formula & theory & remark & conduction band offset E$_{c}$(Mg$_{0.7}$Al$_{0.3}$O$_{1.15}$) − E$_{c}$(InP) [eV] \\
\hline
amorphous Mg0.7Al0.3O1.15 on InP & ML-r²SCAN with hybrid band edges & a learned potential made the glass; this method failed a lab check & 2.3 \\